Estimated by a model fitted to DFT

Nb(110) on Ta2Si(112) (CuAl2 structure)
functional: ML-predicted r2SCAN+rVV10
remark: this method has passed no lab check, and failed one on pairs that react
interfacial cleavage energy: 4.38 J m⁻²

orthorhombic Pd₂B(101)/tetragonal TaP(101) stack
functional: ML-predicted r2SCAN+rVV10
work of separation (WoS): 2.87 J m⁻²

tetragonal PdHg(110)/tetragonal TaTe₄(100) stack
functional: ML-predicted r2SCAN+rVV10
work of separation (WoS): 0.92 J m⁻²

I4/mmm ZrAl3(001) on I41/a SrMoO4(001)
functional: ML-predicted r2SCAN+rVV10
remark: this method failed a lab check: work of separation
work of separation (WoS): 1.32 J m⁻²

fcc Pb(110)/hexagonal CrSi₂(10-10) stack
functional: ML-predicted r2SCAN+rVV10
remark: this method failed a lab check: work of separation
work of separation (WoS): 1.77 J m⁻²

orthorhombic YSi(111)/C15 HfMo₂(110) stack
functional: ML-predicted r2SCAN+rVV10
work of separation (WoS): 3.17 J m⁻²

hexagonal Ti₂AlC(0001)/hexagonal SrIn₂P₂(0001) stack
functional: ML-predicted r2SCAN+rVV10
remark: this method failed a lab check: work of separation
work of separation (WoS): 2.84 J m⁻²

cubic ZrC(100)/orthorhombic Cu₃Sn(100) stack
functional: ML-predicted r2SCAN+rVV10
work of separation (WoS): 2.03 J m⁻²

tetragonal TiAl(110)/hexagonal KSnAs(10-10) stack
functional: ML-predicted r2SCAN+rVV10
remark: this method failed a lab check: work of separation
work of separation (WoS): 1.49 J m⁻²

β-Mo₂N(100)/trigonal MgAl₂C₂(0001) stack
functional: ML-predicted r2SCAN+rVV10
remark: this method failed a lab check: work of separation
work of separation (WoS): 2.41 J m⁻²

InTaO₄(010) covered by CuPd(110)
functional: ML-predicted r2SCAN+rVV10
remark: this method failed a lab check: a work of adhesion's change between two substrates
interfacial cleavage energy: 1.51 J m⁻²

fcc Pt(111)/cubic ErAuSn(110) stack
functional: ML-predicted r2SCAN+rVV10
remark: this method failed a lab check: work of separation
work of separation (WoS): 3.7 J m⁻²

Fm-3m LiCl(100) on I4/mmm Ca4Bi2O(001)
functional: ML-predicted r2SCAN+rVV10
work of separation (WoS): 0.35 J m⁻²

LaInO₃(010) covered by In(101)
functional: ML-predicted r2SCAN+rVV10
remark: this method failed a lab check: a work of adhesion's change between two substrates
interfacial cleavage energy: 1.96 J m⁻²

rock-salt ThSe(100)/cubic Ir(110) stack
functional: ML-predicted r2SCAN+rVV10
work of separation (WoS): 3.85 J m⁻²

P6/mmm LaCu2(0001) on P-62m Pd2Ge(11-21)
functional: ML-predicted r2SCAN+rVV10
work of separation (WoS): 2.48 J m⁻²